# A fitted model's guesses for possibly hypothetical materials (not simulated directly)

Calculations on trigonal CuNaSi3S7 (P31) with ML-r²SCAN and PBEsol+U yield an ε_s of 8.8. Calculations on the amorphous Al2O3–Pd3Lu interface, with 7 interfacial O atoms per nm² with ML-r²SCAN (remark: a learned potential made the glass) yield an unrelaxed work of separation of 3.32 J/m^2. With ML-r²SCAN+rVV10 with HSE06 band edges, we obtain for a Li2O(111)/LaNbO4(22-1) junction a hole barrier from Li2O into LaNbO4 of 1.34 eV. Calculations on the (132) face of orthorhombic Al6Cu5Mn (Cmmm) with ML-r²SCAN yield a workfunction of 4.60 eV. With ML-HSE, we obtain for RbSrSiHg2F2 (C2/c) an estimated band-gap energy of 0.00 eV. Calculations on a Cs2O(0001)/Sb2Se3(100) junction with ML-r²SCAN+rVV10 with HSE06 band edges yield a hole barrier from Cs2O into Sb2Se3 of 0.82 eV. Calculations on the Rb2S5(001)/SiGe(110) interface with ML-r²SCAN+rVV10 (remark: this method failed a lab check) yield a separation work of 0.89 J/m^2. Calculations on Li2MnSiO4 (Pmn21) with ML-r²SCAN+U and HSE06 yield an electronic dielectric constant of 2.81. With ML-r²SCAN+rVV10, we obtain for melt-quenched amorphous Al0.73La0.27Ox (remark: a learned potential made the glass) a ρ of 4.21 g/cm3. With ML-DD-RSH-CAM, we obtain for a Se antisite on the Ca site (Se(Ca)) in trigonal CaSe (calcium selenide) (P3221) (remark: further charges may be stable) a (0/+) defect level above the top of the valence band of 0.86 eV. With ML-GGA-PBEsol, we obtain for orthorhombic Zn2Y (Imma) an intrinsic resistivity at 300 K of 34.6 μΩ·cm. With ML-r²SCAN+rVV10, without spin-orbit coupling, averaged at 300 K, over all directions, we obtain for Sc2SeO6 (P321) an avg. m_h* of 8.1 m0. With ML-r²SCAN with HSE06 band edges, we obtain for Mo2C on diamond(001) (remark: this method failed a lab check) a Schottky barrier Φ_n of 4.10 eV. With ML-r²SCAN, we obtain for BaLaPd2As2O2 (P4mm) a heat of formation of -1.90 eV atom⁻¹. Calculations on orthorhombic Ga3CuSr (Cmcm) with ML-r²SCAN yield a Drude plasma frequency of 5.35 eV. With ML-HSE, we obtain for N on O's site in HfO2 (Pca21) (remark: further charges may be stable) a (-/0) defect level above the top of the valence band of 2.27 eV.